{"compound": "Re4IrC", "space_group": "Pmm2", "system": "iridium–carbon anti-site defect pair, charge: 0", "method": "ML-DFT (r2SCAN)", "formation energy of a pair of neighbouring anti-site defects [eV]": 1.70}
{"compound": "Co4Ge", "space_group": "I4/m", "system": "cobalt–germanium anti-site defect pair, charge: 0", "method": "ML-DFT (r2SCAN)", "formation energy of a pair of neighbouring anti-site defects [eV]": 0.13}
{"compound": "Hf2Ga", "space_group": "I4/mcm", "system": "hafnium–gallium anti-site defect pair, charge: 0", "method": "ML-DFT (r2SCAN)", "formation energy of a pair of neighbouring anti-site defects [eV]": 2.78}
{"compound": "BaBiGa2O6", "space_group": "P4/mmm", "system": "barium–bismuth anti-site defect pair, charge: 0", "method": "ML-r2SCAN+U", "formation energy of a pair of neighbouring anti-site defects [eV]": 1.18}
{"compound": "In2Te2S", "space_group": "R-3m", "system": "In and Te on each other's sites, charge: 0", "method": "ML-r2SCAN+rVV10", "formation energy of a pair of neighbouring anti-site defects [eV]": 2.33}
{"compound": "Ba2NdTaO6", "space_group": "Fm-3m", "system": "neodymium–tantalum anti-site defect pair, charge: 0", "method": "ML-DFT (r2SCAN)", "formation energy of a pair of neighbouring anti-site defects [eV]": 2.57}
{"compound": "C4H13Cl2N5O2", "space_group": "C2/c", "system": "H and Cl on each other's sites, charge: 0", "method": "ML-DFT (r2SCAN)", "formation energy of a pair of neighbouring anti-site defects [eV]": 2.13}
{"compound": "ScPd2Ga", "space_group": "C2/m", "system": "Ga and Sc on each other's sites, charge: 0", "method": "ML-DFT (r2SCAN)", "formation energy of a pair of neighbouring anti-site defects [eV]": 1.16}
{"compound": "HoCrB4", "space_group": "Pbam", "system": "B and Ho on each other's sites, charge: 0", "method": "ML-DFT (r2SCAN)", "formation energy of a pair of neighbouring anti-site defects [eV]": 9.40}
{"compound": "Sr4O(SeO3)Se2", "space_group": "Pm", "system": "selenium–strontium anti-site defect pair, charge: 0", "method": "ML-r2SCAN+U", "formation energy of a pair of neighbouring anti-site defects [eV]": 4.56}
{"compound": "LiAl2O2N", "space_group": "Cmc21", "system": "Li and Al on each other's sites, charge: 0", "method": "ML-DFT (r2SCAN)", "formation energy of a pair of neighbouring anti-site defects [eV]": 2.36}
{"compound": "YGe", "space_group": "Cmcm", "system": "germanium–yttrium anti-site defect pair, charge: 0", "method": "ML-DFT (r2SCAN)", "formation energy of a pair of neighbouring anti-site defects [eV]": 5.47}
{"compound": "Bi2CaTe4", "space_group": "R-3m", "system": "bismuth–calcium anti-site defect pair, charge: 0", "method": "ML-r2SCAN+rVV10", "formation energy of a pair of neighbouring anti-site defects [eV]": 0.34}
{"compound": "CaGdCuSeS2", "space_group": "Cmcm", "system": "Ca and Se on each other's sites, charge: 0", "method": "ML-r2SCAN+rVV10", "formation energy of a pair of neighbouring anti-site defects [eV]": 6.60}
{"compound": "NiPt9Al2", "space_group": "P4/mmm", "system": "Al and Ni on each other's sites, charge: 0", "method": "ML-DFT (r2SCAN)", "formation energy of a pair of neighbouring anti-site defects [eV]": -0.03}
{"compound": "BaRuGe", "space_group": "P6_3/mmc", "system": "germanium–ruthenium anti-site defect pair, charge: 0", "method": "ML-DFT (r2SCAN)", "formation energy of a pair of neighbouring anti-site defects [eV]": 1.94}
{"compound": "LaZn2CaP", "space_group": "Cmcm", "system": "calcium–zinc anti-site defect pair, charge: 0", "method": "ML-DFT (r2SCAN)", "formation energy of a pair of neighbouring anti-site defects [eV]": 2.18}
{"compound": "SnMo2O7", "space_group": "P2/c", "system": "tin–molybdenum anti-site defect pair, charge: 0", "method": "ML-DFT (r2SCAN)", "formation energy of a pair of neighbouring anti-site defects [eV]": 1.90}
{"compound": "Ba8RhZn2", "space_group": "C2/m", "system": "rhodium–barium anti-site defect pair, charge: 0", "method": "ML-DFT (r2SCAN)", "formation energy of a pair of neighbouring anti-site defects [eV]": 2.53}
{"compound": "NiPdTaTe3", "space_group": "P2_1/m", "system": "palladium–tellurium anti-site defect pair, charge: 0", "method": "ML-DFT (r2SCAN)", "formation energy of a pair of neighbouring anti-site defects [eV]": 2.25}
{"compound": "Sr3La6BRuPt3", "space_group": "Cmmm", "system": "lanthanum–platinum anti-site defect pair, charge: 0", "method": "ML-DFT (r2SCAN)", "formation energy of a pair of neighbouring anti-site defects [eV]": 2.72}
{"compound": "CoTa3C4", "space_group": "Pm-3m", "system": "Co and Ta on each other's sites, charge: 0", "method": "ML-DFT (r2SCAN)", "formation energy of a pair of neighbouring anti-site defects [eV]": 2.77}
{"compound": "BAl2Sb3", "space_group": "Cc", "system": "Al and B on each other's sites, charge: 0", "method": "ML-DFT (r2SCAN)", "formation energy of a pair of neighbouring anti-site defects [eV]": 0.61}
{"compound": "CuPtO2", "space_group": "Cmme", "system": "Cu and Pt on each other's sites, charge: 0", "method": "ML-r2SCAN+U", "formation energy of a pair of neighbouring anti-site defects [eV]": 0.79}
{"compound": "Ta2MoFe6", "space_group": "I4_1/amd", "system": "iron–tantalum anti-site defect pair, charge: 0", "method": "ML-DFT (r2SCAN)", "formation energy of a pair of neighbouring anti-site defects [eV]": 0.36}
{"compound": "Zr2Cr4Sn5", "space_group": "Ibam", "system": "chromium–zirconium anti-site defect pair, charge: 0", "method": "ML-DFT (r2SCAN)", "formation energy of a pair of neighbouring anti-site defects [eV]": 1.01}
{"compound": "Ni3As2O8", "space_group": "Cmce", "system": "Ni and As on each other's sites, charge: 0", "method": "ML-r2SCAN+U", "formation energy of a pair of neighbouring anti-site defects [eV]": 4.14}
{"compound": "VZn3", "space_group": "Pm-3m", "system": "zinc–vanadium anti-site defect pair, charge: 0", "method": "ML-DFT (r2SCAN)", "formation energy of a pair of neighbouring anti-site defects [eV]": 1.54}
{"compound": "LiMoSiO4", "space_group": "Pnma", "system": "silicon–lithium anti-site defect pair, charge: 0", "method": "ML-r2SCAN+U", "formation energy of a pair of neighbouring anti-site defects [eV]": 4.64}
{"compound": "Tb4GaSbS9", "space_group": "Aea2", "system": "antimony–gallium anti-site defect pair, charge: 0", "method": "ML-DFT (r2SCAN)", "formation energy of a pair of neighbouring anti-site defects [eV]": 1.83}
{"compound": "HfSi4", "space_group": "P3_121", "system": "hafnium–silicon anti-site defect pair, charge: 0", "method": "ML-DFT (r2SCAN)", "formation energy of a pair of neighbouring anti-site defects [eV]": 3.13}
{"compound": "Sr3Ac2Sn4", "space_group": "P2_1/c", "system": "tin–strontium anti-site defect pair, charge: 0", "method": "ML-r2SCAN+rVV10", "formation energy of a pair of neighbouring anti-site defects [eV]": 3.10}